Inset: PH8N3.6O0.4Cl; ML-estimated forbidden gap = 6.02 eV. Inset: Be2PbO4; ML-estimated shear modulus = 80 GPa.